Estimates from a network trained on simulations for possibly hypothetical materials (not first-principles results).

crystal & symmetry & theory & predicted bandgap energy [eV] \\
\hline
triclinic Sn$_7$H$_3$Br$_3$O$_4$ & P-1 & ML-r2SCAN+rVV10 & 1.92 \\